Properties predicted by machine learning for known or invented materials (not first-principles results).

Pt$_{3}$As$_{4}$ [R-3m]
functional: ML-r2SCAN+rVV10
widest phononic band gap: 10 cm-1

ordered Sr$_{0.75}$Ca$_{0.25}$Te [Pmm2]
functional: ML-r2SCAN+rVV10
widest phononic band gap: 0 cm-1

Zn$_{2}$PtN$_{2}$O$_{8}$ [P2$_{1}$/c]
functional: ML-r²SCAN
widest phononic band gap: 344 cm-1

Ca2ZnP2 [P3m1]
functional: ML-r²SCAN
widest phononic band gap: 1 cm-1

h-FeYO$_{3}$ [P6$_{3}$/mmc]
functional: ML-r2SCAN+U
widest phononic band gap: 12 cm-1

BaHfIrO6 [P312]
functional: ML-r²SCAN
widest phononic band gap: 83 cm-1

Ra$_{6}$La$_{3}$Ta$_{3}$Mo$_{2}$O$_{20}$ [P-1]
functional: ML-r²SCAN
widest phononic band gap: 51 cm-1

Ge$_{2}$Ta$_{2}$O$_{9}$ [R-3c]
functional: ML-r²SCAN
widest phononic band gap: 51 cm-1

PbNiF$_{6}$ [R-3]
functional: ML-r2SCAN+U
widest phononic band gap: 79 cm-1

BiB$_{2}$O$_{4}$F [P3$_{2}$]
functional: ML-r²SCAN
widest phononic band gap: 55 cm-1

BaHgO$_{2}$ [R-3m]
functional: ML-r²SCAN
widest phononic band gap: 289 cm-1

NaFeGeO$_{4}$ [Pnma]
functional: ML-r²SCAN
widest phononic band gap: 112 cm-1